Surrogate-model predictions

Ni(100) on a ZrS(001) substrate; estimated r2SCAN+rVV10; work of interfacial separation: 2.53 J/m^2
LaTe(100) on a monoclinic Al2O3(100) substrate; estimated r2SCAN+rVV10 (remark: this method failed a lab check: work of separation); work of interfacial separation: 0.43 J/m^2
MoSi2(110) with a RuAl(110) overlayer; estimated r2SCAN+rVV10 (remark: this method has passed no lab check, and failed one on pairs that react); work of separation (WoS): 4.51 J/m^2
RbDyO2(0001) on a SrCaSn(100) substrate; estimated r2SCAN+rVV10; work of interfacial separation: 0.67 J/m^2
TaSi2(11−21) with a Rh(111) overlayer; estimated r2SCAN+rVV10 (remark: this method has passed no lab check, and failed one on pairs that react); work of separation (WoS): 5.28 J/m^2
corundum-type In2O3(0001) with a La(111) overlayer; estimated r2SCAN+rVV10 (remark: this method failed a lab check: a work of adhesion's change between two substrates); work of separation (WoS): 3.14 J/m^2
Pm-3m TiRu(111) on P63/mmc Tb(10-11); estimated r2SCAN+rVV10; work of interfacial separation: 3.94 J/m^2
Pnma GdGaO3(001) on P63/mmc LiO(11-20); estimated r2SCAN+rVV10; work of interfacial separation: 2.14 J/m^2
HoTe(100) on a TlInTe2(110) substrate; estimated r2SCAN+rVV10 (remark: this method failed a lab check: work of separation); work of interfacial separation: 0.71 J/m^2
Li(100) on a Ti5Si3(10-10) substrate; estimated r2SCAN+rVV10; work of interfacial separation: 1.9 J/m^2
TaRu(101) on a ZrRh3(110) substrate; estimated r2SCAN+rVV10; work of interfacial separation: 4.89 J/m^2
ZnF2(110) with a Cu(001) overlayer; estimated r2SCAN+rVV10 (remark: this method failed a lab check: a work of adhesion's change between two substrates); work of separation (WoS): 0.74 J/m^2